Estimates from a network trained on simulations:

GaSnO(BO₃) [Pnma, #62] was studied in ML-r2SCAN shifted to the HSE06 gap, where its photon energy at which the direct absorption coefficient reaches 1 μm⁻¹ equals 4.23 eV.
Within ML-r2SCAN+rVV10, CaCdZnTeO₆ [Pna2₁, #33] is found to have an elastic modulus of 137 GPa.
CaTcO₃ [Pm3̄m, #221] was studied in ML-r2SCAN shifted to the HSE06 gap, where its V-number equals 8.3.
Within ML-r²SCAN, Cr2Ir2C [P-3m1] is found to have an imaginary part of the dielectric function at 633 nm of 37.5.
Within ML-r²SCAN, ScRhLa [Pnma, #62] is found to have a R(650 nm) of 49.0 %.
Sc₄AgAuAl₂ [R3̄m, #166] was studied in ML-r²SCAN, where its longitudinal elastic wave velocity (v_l) equals 5.07 km s⁻¹.
Within ML-r2SCAN+rVV10, ordered FrCsAgSb₀.₅As₀.₅ [Amm2, #38] (at 300 K) is found to have a c-axis phonon thermal conductivity k_ph of 0.45 W/(m K).
As4Te3 [R-3m] was studied in ML-r2SCAN+rVV10, where its mean atomic volume equals 26.0 Å³ per atom.